Learned estimates of DFT results for known or invented materials

Compound, Space group, System, Theory, Remark, Result
Sr4As2O, No. 139, -, ML-r²SCAN+rVV10, without LO-TO splitting, highest Γ-point phonon frequency 363 cm-1
Ba3AlGaP4, No. 62, -, ML-DFT (r2SCAN), -, G 25.4 GPa
"a-Ge–Si–Se–S (42 at.% Ge, 16 at.% Si, 38 at.% Se and 4 at.% S)", -, -, an ML model of a learned potential, -, mass density 4.09 g/cm³
CaAg2F8, No. 97, -, ML-DFT (r2SCAN), without LO-TO splitting, highest Γ-point phonon frequency 593 cm-1
Zr2TiIr9, No. 123, -, ML-DFT (r2SCAN), -, bulk modulus 299 GPa
crystalline Ti3WN4/amorphous hafnium oxide interface, -, -, ML-DFT (r2SCAN), a learned potential made the glass, rigid work of separation 2.03 J m⁻²
HgZn2Cl6, No. 162, for T = 300 K, ML-DFT (r2SCAN), -, isotopically pure κph 1.12 W/m·K
ThBeAl, No. 189, -, ML-DFT (r2SCAN), -, estimated bandgap 0.00 eV
YGa2/In2AsP(001) stack, -, -, ML-DFT (r2SCAN), -, interface energy E_int -0.15 J m⁻²
Mg2SiS4, No. 121, native Mg interstitial, ML-hybrid DFT (HSE06), further charges may be stable, E(0/-) - E_VBM 4.13 eV
Ag, Fm-3m, dilute Sr solute, ML-DFT (r2SCAN), -, impurity solution energy relative to its pure element 0.23 eV
RbNa2BO3, No. 59, O-site C, ML-r²SCAN with HSE06 band edges, further charges may be stable, E(0/-) - E_VBM 3.67 eV
tin(100)/Pd-terminated delafossite-type PdCoO2(0001), -, -, ML-r²SCAN+rVV10, this method failed a lab check, work of separation 3.64 J m⁻²
CuAg24Sn7, No. 44, -, ML-DFT (r2SCAN), -, estimated bandgap 0.00 eV
(001)-oriented La3Ni4P4 surface, No. 71, -, ML-r²SCAN+rVV10, -, WF 2.26 eV
(021)-oriented C6H4AgN5 surface, No. 2, from the bulk band edges, ML-hybrid DFT (HSE06), -, ionization potential (IP) 6.57 eV